# Values estimated by a neural network for known or invented materials (not first-principles results)

[ML-r2SCAN with HSE06 band edges] orthorhombic MgTiO3 (#61), Mg_Ti, defect formation energy minimized over growth conditions (remark: further charges may be stable): formation energy with Fermi level at valence band top (charge +2) = 2.05 eV
[ML-r2SCAN with HSE06 band edges] cubic Mg3HgTe4 (#215), O_Te, defect formation energy minimized over growth conditions (remark: further charges may be stable): formation energy with Fermi level at valence band top (charge +2) = 2.14 eV
[ML-r2SCAN with HSE06 band edges] rhombohedral LiTaF6 (#148), S_F, defect formation energy minimized over growth conditions (remark: further charges may be stable): formation energy with Fermi level at valence band top (charge +2) = -4.91 eV
[ML-r2SCAN with HSE06 band edges] SnIn2ZnP4 (I-42m), Re at the Sn position, growth conditions giving the lowest defect formation energy (remark: further charges may be stable): formation energy with Fermi level at valence band top (charge +2) = 1.85 eV